Machine-learning estimates, not calculations

monoclinic MoO₂ (10-1) with a trigonal PtSe₂ (0001) overlayer
functional: surrogate r2SCAN+rVV10
interfacial work of separation: 0.29 J/m2

tetragonal BaZrN₂ (001) with a cubic CoSi (100) overlayer
functional: surrogate r2SCAN+rVV10
remark: this method failed a lab check: work of separation
interfacial work of separation: 1.87 J/m2

cubic NdSe (100) with a CrB-type NiB (010) overlayer
functional: surrogate r2SCAN+rVV10
interfacial work of separation: 2.07 J/m2

antifluorite Ir₂P (100) with a cubic LaPt₂ (111) overlayer
functional: surrogate r2SCAN+rVV10
interfacial work of separation: 4.33 J/m2

perovskite NdGaO₃ (001) with a cubic Co₂MnGa (110) overlayer
functional: surrogate r2SCAN+rVV10
remark: this method failed a lab check: work of separation
interfacial work of separation: 1.98 J/m2

tetragonal Y₂BiO₂ (101) with a tetragonal NbAs (001) overlayer
functional: surrogate r2SCAN+rVV10
interfacial work of separation: 2.17 J/m2

t-HfO₂ (100) with a perovskite Ti₃AlN (110) overlayer
functional: surrogate r2SCAN+rVV10
remark: this method failed a lab check: work of separation
interfacial work of separation: 2.65 J/m2

cubic PtSn₂ (111) with a cubic ScAl₃ (110) overlayer
functional: surrogate r2SCAN+rVV10
interfacial work of separation: 1.93 J/m2